Surrogate-model predictions

surrogate HSE06 gives the (Cl(i) + Ga(Si)) complex in 4H-SiC (remark: shallow levels aren't counted) a transition level above valence band (0/-2) of 2.88 eV.